Approximate values from a learned model for real and hypothetical materials (not simulated directly)

formula & functional & remark & W$_{sep}$ [J/m2] \\
\hline
TaRu(101) on top of WC(10$\bar{1}$0), fit 2 & ML-r2SCAN+rVV10 & this method failed a lab check & 5.41 \\
Cmcm CrB(010) on Fd-3m La2Zr2O7(110) & ML-r2SCAN+rVV10 & this method failed a lab check & 1.25 \\
NaF(100) on top of TaON(100) & ML-r2SCAN+rVV10 & this method failed a lab check & 0.57 \\
Ti$_4$O$_5$(001) on top of SrTiO$_3$(100) & ML-r2SCAN+rVV10 & this method failed a lab check & 2.78 \\